Machine-learning estimates, not calculations

crystal	symmetry	case	functional	remark	result
baddeleyite-type hafnium oxide	-	complex formed by a Sc-on-Hf substitution and Ni at an interstitial site (Sc_{Hf}–Niᵢ)	ML-estimated HSE06	shallow levels aren't counted	(+/2+) charge transition level above the VBM 1.37 eV
4H-silicon carbide	P6₃mc	complex formed by a Cl-on-C substitution and an O-on-C substitution (ClC–OC)	ML-HSE06	shallow levels aren't counted	(-/0) charge transition level above the VBM 2.83 eV
wurtzite ZnO	P63mc	Si on Zn's site next to Ta on Zn's site	estimated HSE06	shallow levels aren't counted	(3+/4+) charge transition level above the VBM 1.46 eV
diamond cubic silicon	Fd-3m	complex formed by a Pd substitutional and a Sr substitutional (PdSi–SrSi)	ML-HSE06	shallow levels aren't counted	(-/0) charge transition level above the VBM 0.99 eV